| formula | space group | method | Young's modulus (Y) [GPa] |
|---|---|---|---|
| LaPt₇ReRu₈Sc₁₅ | R3m, rhombohedral | ML-GGA-PBEsol | 164 |
| Zr8Ge7MoO32 | I-4 | ML-r²SCAN | 238 |